Learned estimates of DFT results for materials that may not exist

ML-r2SCAN meta-GGA run on MnNi9Zr2 (No. 123) finished: percentage of solar radiation absorbed by an opaque slab = 40.2 %
ML-r2SCAN meta-GGA run on La3Pd7Rh4 (No. 12) finished: percentage of solar radiation absorbed by an opaque slab = 39.8 %
ML-r2SCAN meta-GGA run on PuNi3-type Ni3Y finished: percentage of solar radiation absorbed by an opaque slab = 36.8 %
ML-r2SCAN meta-GGA run on Ag2MgSb (No. 123) finished: percentage of solar radiation absorbed by an opaque slab = 40.0 %
ML-r2SCAN meta-GGA run on Cr6MoRu (No. 38) finished: percentage of solar radiation absorbed by an opaque slab = 40.4 %
ML-r2SCAN meta-GGA run on CrIrRuSi (No. 47) finished: percentage of solar radiation absorbed by an opaque slab = 45.1 %
ML-r2SCAN meta-GGA run on Nb5Co4Ni4 (I4/m) finished: percentage of solar radiation absorbed by an opaque slab = 38.6 %
ML-r2SCAN meta-GGA run on Ag3La8PdRu4Zn4 (No. 105) finished: percentage of solar radiation absorbed by an opaque slab = 40.2 %
ML-r2SCAN meta-GGA run on H2InPa4Si (No. 187) finished: percentage of solar radiation absorbed by an opaque slab = 39.7 %
ML-r2SCAN meta-GGA run on AlRu2Pd (R-3m) finished: percentage of solar radiation absorbed by an opaque slab = 30.2 %
ML-r2SCAN meta-GGA run on AuGeSrZr (No. 216) finished: percentage of solar radiation absorbed by an opaque slab = 48.8 %
ML-r2SCAN meta-GGA run on B2Co5GeMn2 (No. 127) finished: percentage of solar radiation absorbed by an opaque slab = 47.4 %